Learned estimates of DFT results for possibly hypothetical materials (not calculations).

compound, symmetry, case, functional, electron band mass [m_0]
orthorhombic CsCaMoF6, Imma, -, ML-r2SCAN+U, 0.8
tetragonal Ti3Au4Sn4, I-42m, -, ML-r2SCAN, 1.0
orthorhombic Sr5V5Ag3O14, Pmmm, -, ML-r2SCAN+U, 1.4
hexagonal SnSO4, P6_3mc, -, ML-r2SCAN+rVV10, 0.9
orthorhombic Ba2ZrSe4, Pnnm, -, ML-r2SCAN+rVV10, 0.5
tetragonal CaLaAlO4, I4mm, carriers: electrons, "ML-HSE06 without spin-orbit coupling, over all directions", 0.6
BaSr2MgPa2S9, P-3m1, -, ML-r2SCAN, 9
triclinic Rb2NaEuF6, P-1, -, ML-r2SCAN, 34
triclinic KNaPtTe3, P-1, -, ML-r2SCAN+rVV10, 0.4
orthorhombic NaSH, Ama2, -, ML-r2SCAN, 0.4
orthorhombic Ga6SiGeC2N6, Cmc2_1, -, ML-r2SCAN, 0.23
MnAlO2(BO3), Cmm2, -, ML-r2SCAN+U, 2.7
rhombohedral KYPo2, R-3m, -, ML-r2SCAN+rVV10, 0.5
orthorhombic Tl2TeI2Cl2, Pmm2, -, ML-r2SCAN+rVV10, 0.5
orthorhombic BiH2F, Immm, -, ML-r2SCAN+U+rVV10, 0.3
orthorhombic Cs14Rb7Fe4Te7S8, Pnma, -, ML-r2SCAN+rVV10, 9
ScInHfS5, P-1, -, ML-r2SCAN+rVV10, 0.8
Ca7SbO8(TaO4), Imma, -, ML-r2SCAN+U, 0.6
HfOS, P63mc, -, ML-r2SCAN+rVV10, 0.9
orthorhombic Sr3PbMn4O10, Pmn2_1, -, ML-r2SCAN+U, 1.1
C5H3ClN2O2, Imma, -, ML-r2SCAN+rVV10, 5
monoclinic Cs2Re3S6, C2/c, -, ML-r2SCAN+rVV10, 2.4
tetragonal Rb3ZnH5, I4/mcm, -, ML-r2SCAN, 0.9
Pr5ZrPb2I4Cl7, P21/c, -, ML-r2SCAN+rVV10, 1.4
KGe3AsP2, P-1, -, ML-r2SCAN+rVV10, 0.5
PtSnO4(CO2), Pmn21, -, ML-r2SCAN+rVV10, 0.8
orthorhombic CrSCl, Pmmn, -, ML-r2SCAN+rVV10, 0.8
monoclinic (TaO)2(SeO3)3, P2_1/c, -, ML-r2SCAN, 2.7
rhombohedral SrLa2NbO6, R-3, -, ML-r2SCAN, 5
triclinic Ba13SrTh3Zr2O24, P1, -, ML-r2SCAN, 0.8
monoclinic Ba2Ge3O8, P2_1/c, -, ML-r2SCAN, 0.5
trigonal ZnNi2F6, P-31m, -, ML-r2SCAN+U, 0.8